Machine-learning estimates, not calculations

{"compound": "4H-SiC", "system": "nearest-neighbor pair of a Mg_Si substitution and a F atom occupying a C site", "method": "ML-HSE06", "stabilization energy of the pair in F_C(+1) + Mg_Si(-1) → F_C–Mg_Si(0) [eV]": 3.57}
{"compound": "polar orthorhombic HfO2", "system": "lanthanum atom occupying a hafnium site beside a Ca_Hf substitution", "method": "surrogate HSE06", "remark": "shallow levels aren't counted", "+1/0 thermodynamic level (from VBM) [eV]": 0.65}
{"compound": "Al2O3", "space_group": "R-3c", "system": "P(O) diffusing via V(O) in charge state -1, corundum", "method": "ML-estimated r2SCAN", "diffusion barrier [eV]": 4.84}
{"compound": "wurtzite GaN", "space_group": "P63mc", "system": "C_N-Y_Ga complex", "method": "surrogate HSE06", "energy gain upon C_N(0) + Y_Ga(0) → C_N–Y_Ga(0) [eV]": 0.18}
{"compound": "monoclinic ZrO2", "system": "C on the O site paired with substitutional Mo on the Zr sublattice", "method": "estimated HSE06", "binding energy for E_F pinned at mid-gap [eV]": 0.83}